Rough figures, taken from calculations and perturbed at random.

The approximate r2SCAN+rVV10 result for the interfacial cleavage energy of Ru(0001) deposited on C49-structured TiSi2(111) (remark: this method failed its lab check) is 4.78 J m-2.
For the work of separation (WoS) for PbZrO3(100) [Pbam] covered by NiSb2(110) [Pnnm] (remark: this method failed a lab check: work of separation), the approximate r2SCAN+rVV10 value is 0.31 J m-2.
[approximate r2SCAN+rVV10] The work of separation (WoS) for Pm-3m LaB6(111) on Pm-3m TiRe(111) is 3.43 J m-2.
The approximate r2SCAN+rVV10 functional places the interfacial cleavage energy for Tl(0001) deposited on TiAl-ended Ti3AlN(001) at 1.48 J m-2.
Applied to Fm-3m Au(111) on P6/mmm SrPd5(10-10), approximate r2SCAN+rVV10 gives the work of separation (WoS) as about 2.6 J m-2.
Approximate r2SCAN+rVV10 | TaRu(101) [P4/mmm] covered by PrMg2(110) [Fd-3m] | work of separation (WoS) | about 2.78 J m-2
With approximate r2SCAN+rVV10, the interfacial cleavage energy for Ba(110) deposited on V-ended VB2(0001) is about 1.80 J m-2.
Method: approximate r2SCAN+rVV10; property: work of separation (WoS); structure: BaMg2Sb2(0001) [P-3m1] covered by Cr2O3(0001) [R-3c]; value: about 1.71 J m-2.
Within the approximate r2SCAN+rVV10 approximation, the work of separation (WoS) for Fm-3m ZrC(100) on Fd-3m ZnAl2S4(100) (remark: this method failed a lab check: work of separation) takes the value about 1.23 J m-2.
For a system consisting of Pt(001) on IrO2(100) (rutile structure), the approximate r2SCAN+rVV10 interfacial cleavage energy is about 1.93 J m-2.
Next is PdHg(101) [P4/mmm] covered by WB2(10-12) [P63/mmc], where approximate r2SCAN+rVV10 puts the work of separation (WoS) at 2.3 J m-2.
For InSe(0001) [P63/mmc] covered by ScSb(100) [Fm-3m] (remark: this method failed a lab check: work of separation), the work of separation (WoS) at the approximate r2SCAN+rVV10 level of theory is about 0.4 J m-2.
For RbMnF3(111) [Pm-3m] covered by Ca2Pt3O8(0001) [R-3m], the approximate r2SCAN+rVV10 work of separation (WoS) is 1.9 J m-2.
In approximate r2SCAN+rVV10, the work of separation (WoS) associated with AlN(11-20) [P63mc] covered by Cr2AlC(0001) [P63/mmc] (remark: this method failed a lab check: work of separation) is about 3.0 J m-2.
Applied to Ga(010) deposited on Ta-ended ε-TaN-structured TaN(0001), approximate r2SCAN+rVV10 gives the interfacial cleavage energy as 4.85 J m-2.
This section concerns ScNbO4(110) [P2/c] covered by PbS(110) [Fm-3m], whose work of separation (WoS) in approximate r2SCAN+rVV10 is about 0.49 J m-2.
The value we adopt for the approximate r2SCAN+rVV10 work of separation (WoS) of C2/m TiO(20-1) on Pm-3m SrMg(100) is 1.3 J m-2.
We report the approximate r2SCAN+rVV10 work of separation (WoS) for Pd20Te7(11-20) [R-3] covered by Ta2Ni(211) [I4/mcm] as 4.83 J m-2.
